Surrogate-model predictions

Compound	Symmetry	Case	Theory	Remark	Result
monoclinic hafnia	#14	interstitial Li complexed with interstitial vanadium	surrogate HSE06	shallow levels aren't counted	(3+/2+) defect level above the top of the valence band 3.01 eV
monoclinic zirconium dioxide	#14	Ca substitutional on Zr complexed with a Zr monovacancy	surrogate HSE06	shallow levels aren't counted	(2-/4-) defect level above the top of the valence band 2.21 eV
antiferrodistortive STO	-	Ca substitutional on Ti complexed with a Ti monovacancy	ML-predicted HSE06	shallow levels aren't counted	(2-/4-) defect level above the top of the valence band 1.41 eV
wurtzite gallium(III) nitride	-	K substitutional on Ga complexed with interstitial Cu	ML-HSE06	shallow levels aren't counted	(2+/+) defect level above the top of the valence band 0.22 eV
InGaZnO4 (IGZO)	#10	Li substitutional on Ga complexed with interstitial Fe, modeled as an ordered alloy	surrogate HSE06	shallow levels aren't counted	(2+/+) defect level above the top of the valence band 0.86 eV
CaF2 (calcium fluoride)	#225	Re substitutional on Ca complexed with a F monovacancy	ML-predicted HSE06	shallow levels aren't counted	(4+/3+) defect level above the top of the valence band 2.26 eV
ordered Hf0.5Zr0.5O2	#7	Ge substitutional on Zr complexed with a Li substitutional on Zr, modeled as an ordered alloy	ML-HSE06	shallow levels aren't counted	(0/-) defect level above the top of the valence band 1.1 eV
c-indium(III) oxide	-	Ni substitutional on In complexed with a Ni substitutional on In	ML-HSE06	shallow levels aren't counted	(-/2-) defect level above the top of the valence band 1.73 eV
wurtzite aluminum nitride	-	Sc substitutional on Al complexed with interstitial Co	estimated HSE06	shallow levels aren't counted	(+/0) defect level above the top of the valence band 4.32 eV
α-Al2O3	R-3c	Ca on Al's site next to F on O's site	ML-predicted HSE06	shallow levels aren't counted	(+/0) defect level above the top of the valence band 0.66 eV
zinc-blende InP	F-43m	interstitial F next to interstitial Fe	ML-estimated HSE06	shallow levels aren't counted	(0/-) defect level above the top of the valence band 1.3 eV
A-lanthana	-	C substitutional on La complexed with the O self-interstitial	ML-predicted HSE06	shallow levels aren't counted	(5-/7-) defect level above the top of the valence band 4.69 eV